Ba3SrBe12O16 (space group P1) by ML-DFT (r2SCAN) => hole polaron effective mass 10 m₀
LaSb₂O (space group Pmn2₁) by ML-DFT (r2SCAN) => B/G 2.1
Os2Al3Si3 (space group P21/c) by ML-DFT (r2SCAN) => vib. free energy (600 K) -85 meV per atom
Hf₄C₂BiAs (space group P6̄m2) by ML-DFT (r2SCAN) => reflectance trough wavelength 404 nm
Y4GeSe2S (space group Imma) by ML-r2SCAN+rVV10 => root mean square (RMS) electron velocity on the Fermi surface 6.9 ×10⁵ m/s
Ta₂MnSi₃ (space group P6₃/mmc) by ML-DFT (r2SCAN) => μ_0M_s 0.01 T
C₁₆H₁₄N₄Te₃S (space group P1̄) by ML-r2SCAN+rVV10 => energy of the next conduction band above the lowest one 0.2 eV
Si₇GeN₁₀ (space group Cc) by ML-hybrid DFT (HSE06) => estimated minimum direct band gap 4.3 eV